ML-HSE predicts that N on O's site in Na4MnO4 (Pbcm) (remark: further charges may be stable) has a transition level above valence band (+1/0) of 0.59 eV.